Estimated by a model fitted to DFT

{"compound": "monoclinic HfO2", "space_group": "#14", "system": "Ni-F pair (Ni(i)–F(O))", "method": "estimated HSE06", "binding energy (positive if they attract) (between neutral defects) [eV]": 0.76}
{"compound": "θ-Al2O3", "space_group": "C2/m", "system": "N on O's site next to interstitial Mn", "method": "ML-predicted HSE06", "binding energy (positive if they attract) (N_O(-1) + Mn_i(+1) → N_O–Mn_i(0)) [eV]": 1.37}
{"compound": "rutile TiO2", "system": "N-Ga pair (N(i)–Ga(O))", "method": "ML-estimated HSE06", "remark": "shallow levels aren't counted", "transition level above valence band (-1/-2) [eV]": 2.75}
{"compound": "AlN", "system": "O-Mn pair (O(i)–Mn(i))", "method": "surrogate HSE06", "binding energy (positive if they attract) (between neutral defects) [eV]": 2.31}
{"compound": "diamond cubic Si", "space_group": "Fd-3m", "system": "Sc on Si's site next to interstitial Co", "method": "ML-predicted HSE06", "binding energy (positive if they attract) (Fermi level at the conduction band's bottom) [eV]": 0.74}
{"compound": "quartz-type GeO2", "system": "Ti-Si pair (Ti(Ge)–Si(Ge))", "method": "surrogate HSE06", "binding energy (positive if they attract) (Si_Ge(0) + Ti_Ge(+1) → Si_Ge–Ti_Ge(+1)) [eV]": 0.18}
{"compound": "cassiterite (SnO2)", "system": "Te-Se pair (Te(O)–Se(O))", "method": "ML-predicted HSE06", "remark": "shallow levels aren't counted", "transition level above valence band (+4/+2) [eV]": 0.74}
{"compound": "bulk 2H-MoS2", "space_group": "#194", "system": "Ru hopping between interstitial positions, q = +1", "method": "ML-HSE06", "migration barrier [eV]": 1.16}
{"compound": "monoclinic ZrO2", "space_group": "#14", "system": "P-Li pair (P(Zr)–Li(Zr))", "method": "surrogate HSE06", "binding energy (positive if they attract) (Li_Zr(0) + P_Zr(+1) → Li_Zr–P_Zr(+1)) [eV]": 1.01}
{"compound": "C", "space_group": "Fd-3m", "system": "Ge on C's site next to interstitial Cl", "method": "ML-estimated HSE06", "binding energy (positive if they attract) (between neutral defects) [eV]": 0.13}
{"compound": "ZnTe", "system": "Al hopping between interstitial positions, q = +3", "method": "estimated r²SCAN", "migration barrier [eV]": 1.11}
{"compound": "4H-SiC", "system": "Fe-O pair (Fe(i)–O(C))", "method": "estimated HSE06", "binding energy (positive if they attract) (between neutral defects) [eV]": 1.35}
{"compound": "TiN", "space_group": "Fm-3m", "system": "Cl migration by the vacancy mechanism, rock-salt, on Ti's site, paired with a vacancy of Ti", "method": "ML-estimated r²SCAN", "migration barrier [eV]": 3.63}
{"compound": "cubic Y2O3", "space_group": "#206", "system": "vacancy-P pair (V(O)–P(O))", "method": "ML-estimated HSE06", "binding energy (positive if they attract) (P_O(+3) + v_O(+2) → P_O–v_O(+5)) [eV]": -0.71}
{"compound": "alpha-quartz SiO2", "space_group": "#154", "system": "S-Ag pair (S(O)–Ag(Si))", "method": "ML-predicted HSE06", "remark": "shallow levels aren't counted", "transition level above valence band (+2/+1) [eV]": 1.71}
{"compound": "MgO", "system": "Co-N pair (Co(i)–N(O))", "method": "ML-predicted HSE06", "binding energy (positive if they attract) (N_O(0) + Co_i(+2) → N_O–Co_i(+2)) [eV]": 1.32}